Crystal  Space group  System  Theory  Result
Ca₄SnAs₄  P4̄3n  -  ML-r2SCAN+rVV10  isotopically pure average lattice thermal conductivity at 300 K (r2SCAN, BTE) 1.7 W/(m K)
Fr₄La₄Mn₄Se₃S₉  Pnma  at 300 K  ML-r2SCAN+rVV10  lattice thermal conductivity without isotope scattering 1.0 W/(m K)
YSbGeO₆  P312  temperature: 300  ML-r2SCAN  isotopically pure average lattice thermal conductivity at 300 K (r2SCAN, BTE) 14 W/(m K)
Ba₃Ra₄O₇  Immm  -  ML-r2SCAN  isotopically pure average lattice thermal conductivity at 300 K (r2SCAN, BTE) 1.3 W/(m K)